Machine-learning estimates for known or invented materials

[ML-r2SCAN+rVV10 with HSE06 band edges] Zn2HgSe3 (space group Cc), Se_Zn defect, growth conditions most conducive to defect formation (remark: further charges may be stable): formation energy with the Fermi level at midgap = 1.68 eV